A fitted model's guesses for real and hypothetical materials

Crystal  Symmetry  Method  Estimated band gap [eV]
Cs16Ag7In8IrCl48  #225  ML-HSEsol  1.3
MnGaH5  Immm  ML-HSE  1.8
Ba2BiScO5  #36  ML-HSE  3.3
KEuS2  #166  ML-HSE  1.2
SrCa3La2Sb2O12  #1  ML-HSE  5.6
SrVO3Br  Pm-3n  ML-G0W0 with spin-orbit coupling  4.4
BaLaHfTaO4N2  P21  ML-HSE  3.1
K2In2As2O  #12  ML-HSE  1.6
Li14CaSi8C2  C2/c  ML-HSE  0.3
B7O6As3  #8  ML-HSE  2.2
Cu2NiSiO5  #12  ML-HSE  3.4
La2(CN2)3  #12  ML-GW (G₀W₀@r2SCAN)  4.5
K2Ag4SeO2  #15  ML-HSE  1.5
Ca4Ti3O10  I4/mmm  ML-DD-r2SCANH with spin-orbit coupling  4.2
Cs2UAt5Cl  I4mm  ML-HSE  2.5
NaLiAl2F8  #11  ML-HSE  9.9